Properties predicted by machine learning for real and hypothetical materials (not calculations)

When Mg2Er on Ge(111) is calculated with ML-r²SCAN with HSE06 band edges (remark: this method failed a lab check; 4f levels left out), the electron barrier is 0.4 eV.

When V3Si on α-Ga2O3(11-20) is calculated with ML-r²SCAN with HSE06 band edges (remark: this method failed a lab check), the electron barrier is 0.4 eV.

When Nb3Sb on Si(100), with Ti segregation is calculated with ML-r²SCAN with HSE06 band edges (remark: this method failed a lab check), the electron barrier is 0.4 eV.

We ran ML-r²SCAN with HSE06 band edges on ZrGe on Ga2AsP(110) (remark: this method failed a lab check) and found that its electron barrier is 1.0 eV.